{"formula": "Mn4Hg4CrO3(PO4)(P2O7)3", "sg": "P1", "xc": "ML-r2SCAN+U", "bulk modulus [GPa]": 69}